Estimates for ideal, clean interfaces

Task: estimate the ML-predicted r2SCAN+rVV10 result for an orthorhombic Co₂Si(101)/tetragonal W₂B(101) junction.
Answer: work of separation 5.7 J/m²

Q: What does ML-predicted r2SCAN+rVV10 give for C2/m TaAs2(20-1) on P63/mmc Tm(10-10)?
A: The work of separation is 3.3 J/m².

Q: What does ML-predicted r2SCAN+rVV10 give for a hexagonal Ni₃N(101̄1)/hexagonal Ru(0001) junction?
A: The work of separation is 4.3 J/m².

Q: What does ML-predicted r2SCAN+rVV10 give for an orthorhombic BaZnOS(110)/cubic Tl₂PtCl₆(111) junction?
A: The work of separation is 0.6 J/m².

Task: estimate the ML-predicted r2SCAN+rVV10 result for a tetragonal Rb₂HgO₂(001)/monoclinic Sc₂Si₂O₇(010) junction.
Answer: work of separation 1 J/m²

Task: estimate the ML-predicted r2SCAN+rVV10 result for a cubic Rb₂TeCl₆(110)/tetragonal CuGaS₂(110) junction.
Answer: work of separation 0.4 J/m²

Q: What does ML-predicted r2SCAN+rVV10 give for a hexagonal HfB₂(112̄0)/hexagonal ZrB₂(101̄1) junction?
A: The work of separation is 4.1 J/m².

Task: estimate the ML-predicted r2SCAN+rVV10 result for Ga-ended Ti₂GaC(0001) with a TiAl(101) overlayer (remark: this method has passed no lab check, and failed one on pairs that react).
Answer: work of separation 3.3 J/m²

Task: estimate the ML-predicted r2SCAN+rVV10 result for a rhombohedral PdCoO₂(0001)/rhombohedral InF₃(011̄2) junction (remark: this method failed a lab check: work of separation).
Answer: work of separation 2 J/m²

Q: What does ML-predicted r2SCAN+rVV10 give for Pm-3m YPt3(100) on Pm-3m SrHg(111)?
A: The work of separation is 2.8 J/m².

Q: What does ML-predicted r2SCAN+rVV10 give for a hexagonal GaN(112̄0)/tetragonal BaSrTi₂O₆(100) [perovskite (110)] junction?
A: The work of separation is 1.2 J/m².

Task: estimate the ML-predicted r2SCAN+rVV10 result for a cubic SrMg(100)/cubic LiBr(100) junction (remark: this method failed a lab check: work of separation).
Answer: work of separation 0.4 J/m²

Q: What does ML-predicted r2SCAN+rVV10 give for a cubic Laves phase YPt₂(111)/fcc Au(100) junction?
A: The work of separation is 3.3 J/m².

Q: What does ML-predicted r2SCAN+rVV10 give for a hexagonal Ru(101̄0)/δ-ZnCl₂(100) junction (remark: this method failed a lab check: work of separation)?
A: The work of separation is 1.3 J/m².

Task: estimate the ML-predicted r2SCAN+rVV10 result for Pmmn Cu3Sn(100) on P42/mnm TaO2(110).
Answer: work of separation 1.1 J/m²

Task: estimate the ML-predicted r2SCAN+rVV10 result for a trigonal CaMg₂Bi₂(0001)/cubic SiC₂N₄(111) junction.
Answer: work of separation 1.1 J/m²

Task: estimate the ML-predicted r2SCAN+rVV10 result for Pm-3m LiTl(100) on I4/mmm Y2BiO2(001).
Answer: work of separation 1.8 J/m²

Task: estimate the ML-predicted r2SCAN+rVV10 result for a tetragonal ZrAl₃(001)/cubic CaTe(100) junction (remark: this method failed a lab check: work of separation).
Answer: work of separation 0.5 J/m²

Q: What does ML-predicted r2SCAN+rVV10 give for a hexagonal Re(101̄1)/rhombohedral Al₄C₃(0001) junction (remark: this method failed a lab check: work of separation)?
A: The work of separation is 2.5 J/m².

Q: What does ML-predicted r2SCAN+rVV10 give for Pm-3m LaPd3(111) on Pmn21 AgCu2PS4(110) (remark: this method failed a lab check: work of separation)?
A: The work of separation is 1.3 J/m².

Task: estimate the ML-predicted r2SCAN+rVV10 result for a MAX-phase Zr₂InN(101̄0)/rhombohedral PdCoO₂(011̄2) junction.
Answer: work of separation 2.3 J/m²

Task: estimate the ML-predicted r2SCAN+rVV10 result for an orthorhombic Ru₅Si₃(010)/orthorhombic Bi₂SiO₅(110) junction (remark: this method failed a lab check: work of separation).
Answer: work of separation 2.3 J/m²

Q: What does ML-predicted r2SCAN+rVV10 give for a hexagonal NbSe₂(0001)/bcc Na(110) junction?
A: The work of separation is 1.5 J/m².

Q: What does ML-predicted r2SCAN+rVV10 give for a cubic PtAl(110)/bcc Li(110) junction?
A: The work of separation is 2.7 J/m².

Task: estimate the ML-predicted r2SCAN+rVV10 result for C2/m Hf2Te(001) on C2/m As2Te3(001) (remark: this method failed a lab check: work of separation).
Answer: work of separation 0.9 J/m²

Task: estimate the ML-predicted r2SCAN+rVV10 result for Ba(110) on ZrO2(001) (baddeleyite structure) (remark: this method failed a lab check: a work of adhesion's change between two substrates).
Answer: work of separation 1.2 J/m²

Task: estimate the ML-predicted r2SCAN+rVV10 result for a B2 VTc(111)/rhombohedral KBrO₃(112̄0) junction (remark: this method failed a lab check: work of separation).
Answer: work of separation 5.3 J/m²

Task: estimate the ML-predicted r2SCAN+rVV10 result for a L12 ThRh₃(111)/cubic ScAl₃(111) junction.
Answer: work of separation 4 J/m²

Task: estimate the ML-predicted r2SCAN+rVV10 result for P-3m1 Sc2C(0001) on P4/mmm Ba2Nb5O9(001).
Answer: work of separation 2.4 J/m²

Q: What does ML-predicted r2SCAN+rVV10 give for Ia-3 In2O3(110) on Aea2 Si2CN4(100)?
A: The work of separation is 1.6 J/m².

Q: What does ML-predicted r2SCAN+rVV10 give for a tetragonal TiAl(001)/tetragonal Rb₂HgO₂(001) junction (remark: this method failed a lab check: work of separation)?
A: The work of separation is 0.3 J/m².

Task: estimate the ML-predicted r2SCAN+rVV10 result for a monoclinic TaTe₂(201̄)/L10 NbIr(101) junction.
Answer: work of separation 1.5 J/m²